Estimated by a model fitted to DFT

- 4H-SiC, complex formed by interstitial fluorine and a vacancy on the carbon sublattice: ML-estimated HSE06 hybrid DFT binding energy for Fermi energy at the conduction band edge (positive means attraction) 1.15 eV
- bixbyite In2O3 (Ia-3), Ga on In's site next to interstitial Cl: ML-estimated HSE06 hybrid DFT binding energy for Ga_In⁰ + Cl_i⁺ → (Ga_In-Cl_i)⁺ (positive means attraction) 0.38 eV
- C (Fd-3m), Si on C's site next to interstitial F: ML-predicted HSE06 hybrid DFT binding energy for neutral pair from neutral constituents (positive means attraction) 0.55 eV
- monoclinic HfO2, complex formed by an iodine substitutional on oxygen and a beryllium substitutional on hafnium: surrogate HSE06 hybrid DFT binding energy for Be_Hf⁰ + I_O³⁺ → (Be_Hf-I_O)³⁺ (positive means attraction) 4.59 eV
- monoclinic ZrO2 (P21/c), complex formed by a tellurium substitutional on oxygen and a beryllium substitutional on zirconium: ML-estimated HSE06 hybrid DFT binding energy for Be_Zr⁰ + Te_O²⁺ → (Be_Zr-Te_O)²⁺ (positive means attraction) 4.66 eV
- wurtzite GaN (P63mc), complex formed by a sulfur substitutional on nitrogen and an arsenic substitutional on gallium: ML-predicted HSE06 hybrid DFT binding energy for As_Ga⁰ + S_N⁺ → (As_Ga-S_N)⁺ (positive means attraction) 0.57 eV
- wurtzite AlN, complex formed by a zirconium substitutional on aluminum and an oxygen substitutional on nitrogen: surrogate HSE06 hybrid DFT binding energy for neutral pair from neutral constituents (positive means attraction) 1.43 eV
- alpha-quartz GeO2, complex formed by a germanium interstitial and a lithium substitutional on germanium: surrogate HSE06 hybrid DFT binding energy for Li_Ge⁰ + Ge_i²⁺ → (Li_Ge-Ge_i)²⁺ (positive means attraction) 3.86 eV
- quartz (SiO2) (P3221), complex formed by a phosphorus substitutional on silicon and a lithium substitutional on silicon: estimated HSE06 hybrid DFT binding energy for Fermi energy at the valence band edge (positive means attraction) 0.08 eV
- zincblende BN, complex formed by interstitial cobalt and a germanium substitutional on boron: ML-HSE06 hybrid DFT binding energy for neutral pair from neutral constituents (positive means attraction) 2.49 eV